# ML estimates for real and hypothetical materials (not simulated directly)

We ran ML-r²SCAN on La5InGa5 (space group P-6m2) and found that its resistivity ρ at 300 K is 149 μΩ cm.